Estimated by a model fitted to DFT

Pnma BaCO3(100) on Fm-3m Li2S(111) | ML-estimated r2SCAN+rVV10 | ideal work of separation: 0.5 J m⁻²
MgCu2(111) [Fd-3m]/TaS2(0001) [P6_3/mmc] stack | ML-estimated r2SCAN+rVV10 | ideal work of separation: 1.9 J m⁻²
Pm-3m VRh3(100) on P213 PdGa(100) | ML-estimated r2SCAN+rVV10 | ideal work of separation: 3.5 J m⁻²
SrHg(111) [Pm-3m]/LaRh2(111) [Fd-3m] stack | ML-estimated r2SCAN+rVV10 | ideal work of separation: 2.2 J m⁻²
CuAu(001) [P4/mmm]/La3TaO7(100) [Cmcm] stack | ML-estimated r2SCAN+rVV10 (remark: this method failed a lab check: work of separation) | ideal work of separation: 1.2 J m⁻²
CaSO4(100) [Cmcm]/HfPdSn(110) [F-43m] stack | ML-estimated r2SCAN+rVV10 | ideal work of separation: 1.2 J m⁻²
Fm-3m Na2Se(111) on Pnma ThS2(001) | ML-estimated r2SCAN+rVV10 | ideal work of separation: 0.6 J m⁻²
RbLaS2(0001) [R-3m]/NiTiO3(0001) [R-3] stack | ML-estimated r2SCAN+rVV10 | ideal work of separation: 0.8 J m⁻²
Sm(0001) [P6_3/mmc]/MnPd(110) [P4/mmm] stack | ML-estimated r2SCAN+rVV10 | ideal work of separation: 2.7 J m⁻²
Sm2O2S(0001) [P-3m1]/Li2Te(111) [Fm-3m] stack | ML-estimated r2SCAN+rVV10 | ideal work of separation: 0.6 J m⁻²
P63/mmc Hf2S(0001) on F-43m AlAs(100) | ML-estimated r2SCAN+rVV10 (remark: this method failed a lab check: work of separation) | ideal work of separation: 2.8 J m⁻²
Cmcm HfSi2(010) on Pnma LaAsTe(001) | ML-estimated r2SCAN+rVV10 (remark: this method failed a lab check: work of separation) | ideal work of separation: 1.6 J m⁻²
Th(111) [Fm-3m]/CrO2(101) [P4_2/mnm] stack | ML-estimated r2SCAN+rVV10 | ideal work of separation: 4 J m⁻²
P6/mmm TiB2(10-11) on Fd-3m YIr2(110) | ML-estimated r2SCAN+rVV10 | ideal work of separation: 4.1 J m⁻²
V(111) [Im-3m]/Ni3P(110) [I-4] stack | ML-estimated r2SCAN+rVV10 | ideal work of separation: 4.3 J m⁻²
Imma BaPbO3(001) on Cmc21 Zn2PN3(100) | ML-estimated r2SCAN+rVV10 | ideal work of separation: 1.2 J m⁻²
TiSi2(001) [Fddd]/IrGe4(0001) [P3_121] stack | ML-estimated r2SCAN+rVV10 | ideal work of separation: 2.8 J m⁻²
TaSb2(20-1) [C2/m]/Er(10-10) [P6_3/mmc] stack | ML-estimated r2SCAN+rVV10 | ideal work of separation: 2.5 J m⁻²
TiS3(001) [P2_1/m]/InI(010) [Cmcm] stack | ML-estimated r2SCAN+rVV10 | ideal work of separation: 0.4 J m⁻²
Ta2Se(001) [P4/nmm]/Y2Si2O7(110) [C2/m] stack | ML-estimated r2SCAN+rVV10 (remark: this method failed a lab check: work of separation) | ideal work of separation: 0.4 J m⁻²
FeB-type TiSi(210)/Tl(0001) interface | ML-estimated r2SCAN+rVV10 (remark: this method has passed no lab check, and failed one on pairs that react) | ideal work of separation: 1.2 J m⁻²
Co2FeAl(100) [Fm-3m]/Mn3Ga(001) [I4/mmm] stack | ML-estimated r2SCAN+rVV10 | ideal work of separation: 5.2 J m⁻²
ZrB12(100) [Fm-3m]/LaMg3(100) [Fm-3m] stack | ML-estimated r2SCAN+rVV10 | ideal work of separation: 3.3 J m⁻²
I-4 Zr3Te(100) on Pm-3m ScAl3(100) | ML-estimated r2SCAN+rVV10 | ideal work of separation: 2.7 J m⁻²
Cs2TeBr6(111) [Fm-3m]/BaZnO2(10-10) [P3_121] stack | ML-estimated r2SCAN+rVV10 | ideal work of separation: 0.4 J m⁻²
CuAl2-type Ta2B(101)/Zn(0001) interface | ML-estimated r2SCAN+rVV10 (remark: this method has passed no lab check, and failed one on pairs that react) | ideal work of separation: 3.2 J m⁻²
NbAu2(10-10) [P6/mmm]/RuGa2(111) [Fddd] stack | ML-estimated r2SCAN+rVV10 (remark: this method failed a lab check: work of separation) | ideal work of separation: 3.5 J m⁻²
HfO2(011) [Pbca]/HfS3(001) [P2_1/m] stack | ML-estimated r2SCAN+rVV10 | ideal work of separation: 0.4 J m⁻²
P63/mcm Sc5Ge3(10-10) on P4/mmm NbIr(110) | ML-estimated r2SCAN+rVV10 | ideal work of separation: 4 J m⁻²
F-43m CuI(111)B on P4/mmm Ca3BN3(110) | ML-estimated r2SCAN+rVV10 | ideal work of separation: 0.4 J m⁻²
PbI2(0001) [P6_3mc] [4H polytype]/GaSe(0001) [P-6m2] stack | ML-estimated r2SCAN+rVV10 | ideal work of separation: 0.2 J m⁻²
Be(0001) [P6_3/mmc]/KBr(100) [Fm-3m] stack | ML-estimated r2SCAN+rVV10 (remark: this method failed a lab check: work of separation) | ideal work of separation: 0.3 J m⁻²